Machine-learning estimates, not calculations

We ran ML-predicted HSE06 on the Sb_Sn substitutional defect in the first coordination shell of an extra F atom between lattice sites in rutile SnO2 (remark: shallow levels aren't counted) and found that its location of ε(+1/0) above the valence band edge is 0.52 eV.
When K at a site normally held by La as a nearest neighbour of Hf occupying one La site in hexagonal La2O3 is calculated with estimated HSE06, the energy gain upon Hf_La(+1) + K_La(0) → Hf_La–K_La(+1) is 0.65 eV.
We ran ML-HSE06 on the Al_B-Zn_B pair in h-BN (P63/mmc) (remark: shallow levels aren't counted) and found that its +1/0 level below the conduction band minimum is 5.03 eV.
When a complex of an Ag atom occupying an In site and a Ga vacancy in CuAu-I ordered InGaAs2 (P-4m2) (an ordered alloy) is calculated with surrogate HSE06, the complex binding energy for total charge -2 is 0.34 eV.
We ran ML-estimated HSE06 on a nearest-neighbor pair of substitutional Se on the N sublattice and substitutional Fe on the Al sublattice in wurtzite AlN (remark: shallow levels aren't counted) and found that its +1/0 ionization level above the VBM is 2.52 eV.
We ran ML-HSE06 on the Be_In-N_O pair in bixbyite In2O3 and found that its binding energy (positive if they attract) (Fermi level at the conduction band's bottom) is -0.41 eV.
When the +3 state of F_O + V_O complex in TiO2 (rutile) is calculated with surrogate r2SCAN, the long-range migration barrier is 1.04 eV.
We ran ML-r2SCAN on Mn migration by the interstitial mechanism in GaP (F-43m) (zinc-blende, charge +2) and found that its hopping barrier for long-range diffusion is 0.92 eV.
We ran ML-estimated HSE06 on substitutional sodium on the gallium sublattice next to silicon in place of one gallium atom in InGaZnO4 (P2/m) (an ordered alloy) and found that its binding energy when E_F lies at the conduction band's bottom is 1 eV.
We ran ML-HSE06 on As replacing an O atom paired with P in place of one Si atom in α-quartz SiO2 (P3221) and found that its binding energy evaluated at mid-gap is 2.33 eV.
When a Ga atom occupying a Sn site paired with Hf replacing a Sn atom in alpha-SnO (P4/nmm) is calculated with ML-predicted HSE06 (remark: shallow levels aren't counted), the transition level above valence band (+1/0) is 0.14 eV.
We ran estimated HSE06 on Mo migration by the interstitial mechanism in InP (F-43m) (zinc-blende, charge +1) and found that its kinetic barrier to long-range diffusion is 1.15 eV.
We ran ML-predicted r2SCAN meta-GGA on vanadium migration by the interstitial mechanism in GaSb (F-43m) (zinc-blende, charge +1) and found that its migration barrier is 0.83 eV.
We ran ML-HSE06 on substitutional In on the Zr sublattice paired with Si on the Hf site in HfZrO4 (Pc) (an ordered alloy) and found that its binding energy associated with In_Zr(-1) + Si_Hf(0) → In_Zr–Si_Hf(-1) is 0.33 eV.
We ran surrogate HSE06 on a complex of an In_Si substitution and Pd replacing a Si atom in silicon and found that its binding energy (positive if they attract) (In_Si(-1) + Pd_Si(+1) → In_Si–Pd_Si(0)) is 0.99 eV.
When the Sn_Ga-Fe_i pair in β-Ga2O3 is calculated with ML-predicted HSE06 (remark: shallow levels aren't counted), the energy of the +2/+1 transition above the valence band top is 3.25 eV.
When a nearest-neighbor pair of a Ni_i interstitial and Se on the C site in diamond is calculated with ML-predicted HSE06, the defect-pair binding energy for Se_C(+1) + Ni_i(0) → Se_C–Ni_i(+1) is 1.48 eV.
When a complex of a C_Hf substitution and Nb in place of one Hf atom in monoclinic HfO2 is calculated with ML-estimated HSE06, the fixed-charge binding energy for C_Hf(+1) + Nb_Hf(+1) → C_Hf–Nb_Hf(+2) is 0.35 eV.
We ran ML-predicted HSE06 on a Ge atom occupying a Be site next to a H atom at an interstitial site in wurtzite BeO (P63mc) and found that its reaction energy gain for Ge_Be(0) + H_i(+1) → Ge_Be–H_i(+1) is 2.52 eV.
We ran ML-r2SCAN on Ca substituting Si and migrating via a Si vacancy in C54 TiSi2 and found that its migration energy is 1.76 eV.
When Be on Ge's site next to In on Ge's site in quartz-type GeO2 is calculated with estimated HSE06, the binding energy (positive if they attract) (Be_Ge(-2) + In_Ge(-1) → Be_Ge–In_Ge(-3)) is -1.37 eV.
When Ge on Ga's site next to Mn on Ga's site in wurtzite GaN is calculated with surrogate HSE06, the binding energy (attraction positive) for Ge_Ga(+1) + Mn_Ga(-1) → Ge_Ga–Mn_Ga(0) is 0.52 eV.
When a La_Cd substitution next to W in place of one Cd atom in zinc-blende CdTe is calculated with surrogate HSE06 (remark: shallow levels aren't counted), the transition level above valence band (+3/+2) is 0.39 eV.
We ran estimated HSE06 on the C_Si-Mn_i pair in β-Si3N4 and found that its energy lowering upon pairing, C_Si(0) + Mn_i(+1) → C_Si–Mn_i(+1) is 1.88 eV.
When a complex of C in place of one O atom and an O_i interstitial in α-Al2O3 is calculated with surrogate HSE06, the E_B (neutral) is 3.3 eV.
When a single Bi atom replacing C paired with S on the C sublattice at nearest-neighbour distance in 4H-SiC (P63mc) is calculated with ML-estimated HSE06 (remark: shallow levels aren't counted), the thermodynamic +3/+1 level above the valence band is 1.82 eV.
When the Cu_i-Li_i complex in monoclinic ZrO2 is calculated with ML-estimated HSE06 (remark: shallow levels aren't counted), the ε(+2/0) measured down from the conduction band edge is 0.87 eV.
We ran ML-HSE06 on one Cu atom in an interstitial position and an extra N atom between lattice sites side by side in zinc-blende SiGe (F-43m) (an ordered alloy) and found that its energy released by the reaction Cu_i(+1) + N_i(0) → Cu_i–N_i(+1) is 0.58 eV.
When Ga(i) in charge state +1 in ZnO (wurtzite) is calculated with ML-estimated r2SCAN, the migration barrier is 0.83 eV.
We ran ML-HSE06 on Mg on W's site next to interstitial Li in bulk 2H-WS2 (remark: shallow levels aren't counted) and found that its energy of the 0/-1 transition above the valence band top is 0.11 eV.
We ran surrogate HSE06 on a nearest-neighbor pair of a vacant S site and a La_Zn substitution in zinc-blende ZnS and found that its complex binding energy, La_Zn(+1) + v_S(+2) → La_Zn–v_S(+3) is -0.34 eV.
We ran ML-predicted HSE06 on the nearest-neighbour pair of Sc occupying one Ti site and the P-on-Ti substitution in tetragonal SrTiO3 and found that its equilibrium binding energy at mid-gap is -0.01 eV.